Cl5 Mg1 W1 in C2/c, no. 15
functional: ML-r²SCAN+U
mean electron effective mass: 2.69 m_e